# Values estimated by a neural network for known or invented materials (not calculations)

ML-r2SCAN+rVV10 predicts that the (001) surface of Rb3(SeH)Se in P21/c has a specific surface energy of 0.23 J m-2.

ML-r²SCAN predicts that the (010) surface of BaTa3O8 in Cmmm has a specific surface energy of 0.86 J m-2.

ML-r²SCAN gives a (21-30) slab of hexagonal MgAuAs in P63mc a specific surface energy of 0.56 J m-2.

ML-r2SCAN+rVV10 gives the (100) surface of Rb2ZnSnSe4 in I-42m a specific surface energy of 0.34 J m-2.